Estimates, from a fitted model

Columns: ML-estimated atomic volume [Å³]; ML-estimated modulus of rigidity [gigapascals]
Ca1 O3 Pd1: 11.24 77
Dy1 H5 N2 O7 S1 Sr4: 13.13 26.7
As4 Ba3 Ge2: 30.5 23.6
Br2 Ce2 O17 W7 [P2/c, #13]: 14.26 49.1
Al5 H5 Rb1: 16.13 20.4
TeS [P21/c]: 28.1 11.2
Bi2 Ga1 Na3: 29.3 11.5
TiSiTe: 19.71 40.4
NdFeOSe2: 19.21 31.8
Ba1 Mn2 Si2: 20.8 46.9
Dy1 O3 Sr1: 15.15 58
N6 O3 Si5: 12.22 81
Br1 Cl2 H4 Na4 O3 Rb1: 17.57 10.0
Sc2 Si2 Y1: 20.7 63
Ag3 Cs3 Se8 V2: 30.6 8.5
Tl2SeS3: 26.4 11.5